Sr$_{3}$Ge$_{2}$O$_{7}$ [P2$_{1}$/m], paired Sr-on-Ge and Ge-on-Sr antisites, charge: 0 by ML-DFT-r2SCAN -> close anti-site pair energy 4.83 eV
Cd$_{3}$ZnSe$_{4}$ [P$\bar{4}$3m], paired Cd-on-Zn and Zn-on-Cd antisites, charge: 0 by ML-r²SCAN+rVV10 -> close anti-site pair energy -0.04 eV
In$_{2}$PdZn$_{3}$Y$_{3}$ [P$\bar{6}$2m], paired In-on-Pd and Pd-on-In antisites, charge: 0 by ML-DFT-r2SCAN -> close anti-site pair energy 0.57 eV
Co$_{7}$CaO$_{12}$ [Im$\bar{3}$], paired Ca-on-Co and Co-on-Ca antisites, charge: 0 by ML-r²SCAN+U -> close anti-site pair energy 3.46 eV
Zn$_{3}$CdSe$_{4}$ [P$\bar{4}$3m], paired Cd-on-Zn and Zn-on-Cd antisites, charge: 0 by ML-r²SCAN+rVV10 -> close anti-site pair energy -0.07 eV
Sc$_{21}$S$_{8}$ [I4/m], paired Sc-on-S and S-on-Sc antisites, charge: 0 by ML-DFT-r2SCAN -> close anti-site pair energy 2.95 eV
Al$_{2}$Ba$_{2}$KF$_{11}$ [I4/mmm], paired F-on-K and K-on-F antisites, charge: 0 by ML-DFT-r2SCAN -> close anti-site pair energy 4.14 eV
Ta$_{2}$LaGe$_{2}$ [I4/mmm], paired Ge-on-Ta and Ta-on-Ge antisites, charge: 0 by ML-DFT-r2SCAN -> close anti-site pair energy 3.49 eV
Cu$_{2}$Na$_{4}$Te$_{2}$S [Cmcm], paired Te-on-Na and Na-on-Te antisites, charge: 0 by ML-r²SCAN+rVV10 -> close anti-site pair energy 3.41 eV
GeNb$_{9}$O$_{9}$Cl$_{20}$F [Cm], paired F-on-Cl and Cl-on-F antisites, charge: 0 by ML-DFT-r2SCAN -> close anti-site pair energy 0.37 eV
VRhO$_{4}$ [C2/m], paired Rh-on-V and V-on-Rh antisites, charge: 0 by ML-DFT-r2SCAN -> close anti-site pair energy 1.67 eV
GaCl2F [P-1], Cl and Ga on each other's sites, charge: 0 by ML-DFT-r2SCAN -> close anti-site pair energy 5.92 eV
Bi$_{3}$Se$_{4}$ [R$\bar{3}$m], paired Bi-on-Se and Se-on-Bi antisites, charge: 0 by ML-r²SCAN+rVV10 -> close anti-site pair energy 0.09 eV
SnNb$_{2}$B [P6$_{3}$/mmc], paired Nb-on-Sn and Sn-on-Nb antisites, charge: 0 by ML-DFT-r2SCAN -> close anti-site pair energy 4.08 eV
SnAlO$_{2}$ [P$\bar{3}$1m], paired Sn-on-O and O-on-Sn antisites, charge: 0 by ML-DFT-r2SCAN -> close anti-site pair energy 7.94 eV
InMgNa$_{2}$F$_{7}$ [Imma], paired In-on-Mg and Mg-on-In antisites, charge: 0 by ML-DFT-r2SCAN -> close anti-site pair energy 0.59 eV
Pd5ZrP [P4/mmm], Zr and Pd on each other's sites, charge: 0 by ML-DFT-r2SCAN -> close anti-site pair energy 2.08 eV
Gd3PoSeNO [C2/m], N and O on each other's sites, charge: 0 by ML-DFT-r2SCAN -> close anti-site pair energy 0.20 eV
NiYSi [Pnma], paired Ni-on-Si and Si-on-Ni antisites, charge: 0 by ML-DFT-r2SCAN -> close anti-site pair energy 1.69 eV
TiZr$_{3}$O$_{8}$ [P$\bar{3}$], paired Zr-on-Ti and Ti-on-Zr antisites, charge: 0 by ML-DFT-r2SCAN -> close anti-site pair energy 0.21 eV
Ni$_{11}$Al$_{3}$GeO$_{20}$ [Cm], paired Al-on-Ni and Ni-on-Al antisites, charge: 0 by ML-r²SCAN+U -> close anti-site pair energy -0.17 eV
BiPtMg [F$\bar{4}$3m], paired Pt-on-Mg and Mg-on-Pt antisites, charge: 0 by ML-DFT-r2SCAN -> close anti-site pair energy 2.36 eV
ZrHfSi$_{2}$ [Pmc2$_{1}$], paired Si-on-Hf and Hf-on-Si antisites, charge: 0 by ML-DFT-r2SCAN -> close anti-site pair energy 4.89 eV
Cr$_{2}$MnS$_{4}$ [Fd$\bar{3}$m], paired Mn-on-Cr and Cr-on-Mn antisites, charge: 0 by ML-DFT-r2SCAN -> close anti-site pair energy 1.05 eV
CrRh12Pt3 [P4/mmm], Cr and Pt on each other's sites, charge: 0 by ML-DFT-r2SCAN -> close anti-site pair energy -0.02 eV
MgH$_{15}$C$_{7}$Br$_{3}$N$_{3}$ [P$\bar{1}$], paired Br-on-H and H-on-Br antisites, charge: 0 by ML-DFT-r2SCAN -> close anti-site pair energy 3.45 eV
GaNiLa$_{3}$S$_{7}$ [P6$_{3}$], paired Ga-on-Ni and Ni-on-Ga antisites, charge: 0 by ML-DFT-r2SCAN -> close anti-site pair energy 1.26 eV
Al$_{6}$Ca$_{4}$PoO$_{12}$ [I$\bar{4}$3m], paired Ca-on-Al and Al-on-Ca antisites, charge: 0 by ML-DFT-r2SCAN -> close anti-site pair energy 3.69 eV
Ga$_{2}$SiS [I$\bar{4}$2d], paired S-on-Si and Si-on-S antisites, charge: 0 by ML-r²SCAN+rVV10 -> close anti-site pair energy 0.66 eV
Lu$_{3}$Te$_{4}$ [Cmmm], paired Lu-on-Te and Te-on-Lu antisites, charge: 0 by ML-DFT-r2SCAN -> close anti-site pair energy 6.91 eV
LuNbO4 [P2/c], Lu and Nb on each other's sites, charge: 0 by ML-DFT-r2SCAN -> close anti-site pair energy 2.07 eV
AuLaSb [P6$_{3}$/mmc], paired Au-on-Sb and Sb-on-Au antisites, charge: 0 by ML-r²SCAN+rVV10 -> close anti-site pair energy 2.17 eV